## Fe (110)/monolayer SnSe junction
ML-r2SCAN+rVV10 results
unrelaxed work of separation: 3.1 J/m²

## BaGeO$_{6}$Te (P$\bar{6}$c2, #188), Se-on-O substitution
ML-r2SCAN with HSE06 band edges results
remark: further charges may be stable
transition level above valence band (0/-1): 4.5 eV

## Cd$_{8}$Se$_{9}$Te$_{3}$Zn$_{4}$ (Cmcm, #63)
ML-HSE06 with spin-orbit coupling where it matters, averaged at 300 K, over all directions results
mean hole mass in HSE06: 0.7 mₑ

## C2/c MgGeO3(110) on I-42d AgGaSe2(101)
ML-r2SCAN+rVV10 with HSE06 band edges results
valence offset (film less substrate): -2.9 eV

## α-Ta, Sr in dilute solid solution
ML-r2SCAN meta-GGA results
heat of solution from its element: 4.2 eV

## Cu (110)/monolayer HfS$_{2}$ junction
ML-r2SCAN+rVV10 results
unrelaxed work of separation: 1.1 J/m²

## amorphous Si87B13 oxide
ML-r2SCAN+rVV10 results
remark: a learned potential made the glass
density: 2.2 g/cm³

## B$_{2}$CLiN (Pnma, #62)
ML-r2SCAN meta-GGA results
bulk modulus: 171 GPa

## SrMn3(P2O7)2 (P21/c)
ML-r2SCAN+U and HSE06 results
electronic permittivity: 2.8

## amorphous Al55W24In21 oxide
ML-r2SCAN with HSE06's shift results
remark: a learned potential made the glass; this method failed a lab check
predicted Tauc gap: 4.3 eV

## titanium tin nitride Ti$_{3}$SnN (Pm$\bar{3}$m, #221), single Sn ↔ Ti site swap, charge: 0
ML-r2SCAN meta-GGA results
energy to exchange two nearby atoms: 3.8 eV

## amorphous Zr50Hf28Bi22 oxide
ML-r2SCAN with HSE06's shift results
remark: a learned potential made the glass; this method failed a lab check
predicted Tauc gap: 4.1 eV

## Y2NiIrB2N2 (P-4m2)
ML-r2SCAN meta-GGA results
plasma frequency: 4.2 eV

## orthorhombic Ni$_{2}$Si (001)/tetragonal TiH$_{2}$ (101)
ML-r2SCAN+rVV10 results
remark: this method failed a lab check
work of separation: 2.8 J/m²

## manganese rhodium tin antimonide Mn$_{3}$Rh$_{6}$Sn$_{2}$Sb (P$\bar{3}$m1, #164)
ML-r2SCAN meta-GGA results
formation energy: -0.5 eV/atom

## Fe$_{2}$SSi (I$\bar{4}$2d, #122)
ML-r2SCAN meta-GGA results
mean lattice thermal conductivity with one isotope of each element at 300 K by the Boltzmann equation in r2SCAN: 14 W/(m K)

## tetragonal SrZnF$_{4}$ (001)/monoclinic Ba$_{2}$ZnO$_{3}$ (001)
ML-r2SCAN+rVV10 results
remark: this method failed a lab check
work of separation: 1.1 J/m²

## amorphous B-P-Na-Ba-O (cation ratio B:P:Na:Ba = 61:25:8:6)
ML-r2SCAN+rVV10 results
remark: a learned potential made the glass
Young's modulus: 40 GPa

## GeInPS (P3m1, #156)
ML-r2SCAN and r2SCAN+rVV10 results
static dielectric constant: 11

## yttrium manganese rhodium oxide Y$_{18}$MnRh$_{5}$O$_{36}$ (P1, #1)
ML-r2SCAN+U results
formation energy: -3.3 eV/atom

## AsMo$_{4}$Ta$_{3}$ (Pmmm, #47)
ML-r2SCAN meta-GGA results
plasma frequency: 4.6 eV

## Ru (0001)/monolayer MoSSe (S side down) junction
ML-r2SCAN+rVV10 results
unrelaxed work of separation: 1.7 J/m²

## Fm-3m Cu(110) on P42/mnm MgF2(100), fit 4
ML-r2SCAN+rVV10 with HSE06 band edges results
remark: this method failed a lab check
electron barrier: 2.4 eV

## C$_{30}$H$_{22}$Cl$_{2}$N$_{2}$O$_{4}$Os (P$\bar{1}$, #2)
ML-r2SCAN+rVV10 results
electron effective mass: 9 m_e

## amorphous Si72Ca16Fe12 oxynitride with 34% N
ML-r2SCAN+rVV10 results
remark: a learned potential made the glass
formation energy: -2.3 eV/atom

## In$_{0.6875}$Ga$_{0.3125}$As$_{0.4375}$P$_{0.5625}$/InAs interface, coherently strained to (001)-oriented GaSb
ML-HSE06+SOC results
remark: this method failed a lab check
electron barrier from the first layer into the second: -0.3 eV

## intermetallic NiZn$_{2}$Ga (P6$_{3}$/mmc, #194)
ML-r2SCAN meta-GGA results
shear modulus: 58 GPa

## intermetallic ThSnCs (P4/nmm, #129), (1 1 1)-oriented surface
ML-r2SCAN+rVV10 results
surface energy: 0.4 J/m2

## Sr2CuTiO6 (Fm-3m)
ML-HSE06 hybrid DFT results
predicted band gap: 0.0 eV

## rubidium copper vanadium oxide Rb$_{2}$CuVO$_{4}$ (P$\bar{4}$, #81)
ML-HSE06 hybrid DFT results
predicted band gap: 3.6 eV

## iridium gallium telluride IrGaTe (Pbca, #61), Ga-site vacancy
ML-HSE06 hybrid DFT results
remark: further charges may be stable
transition level above valence band (+1/0): 0.4 eV

## Ba$_{3}$Hg$_{3}$Mg$_{2}$Nb$_{2}$O$_{13}$ (Fd$\bar{3}$m, #227)
ML-r2SCAN meta-GGA results
shear modulus: 55 GPa